Estimated by a model fitted to DFT

crystal & case & method & remark & result \\
\hline
monoclinic HfO2 & La atom occupying a Hf site next to Se at an O site & ML-HSE06 & shallow levels aren't counted & thermodynamic +5/+3 level above the valence band 0.93 eV \\
silicon & Al_Si substitution next to a Pd atom occupying a Si site & ML-predicted HSE06 & shallow levels aren't counted & (0/-1) level measured from the valence band maximum 0.69 eV \\